Estimates for ideal, clean interfaces

P6/mmm HfB2(0001) on Pm-3m ScRh3(111) by ML-r²SCAN+rVV10 → ideal work of separation (W_sep) 5.3 J m-2
TaSi2 (10-10) (P6422)/FeCo (110) (Pm-3m) interface by ML-r²SCAN+rVV10 → ideal work of separation (W_sep) 4 J m-2
MoC (11-20) (P-6m2)/Er2O2Se (01-11) (P-3m1) interface by ML-r²SCAN+rVV10 (remark: this method failed a lab check: work of separation) → ideal work of separation (W_sep) 1.4 J m-2
I4/mmm Ba4As2O(101) on I-42d CuBS2(103) by ML-r²SCAN+rVV10 → ideal work of separation (W_sep) 1.3 J m-2